Estimates for ideal, clean interfaces

hexagonal Ta2GaC(0001) grown on AlB2-type ThNi2(10-10) by estimated r²SCAN+rVV10 -> work of interfacial separation 5.2 J/m2